Machine-learning estimates, not calculations

surrogate r2SCAN+rVV10 predicts that an orthorhombic TiSi (110)/fcc Pd (110) junction has an interfacial work of separation of 3.94 J/m2.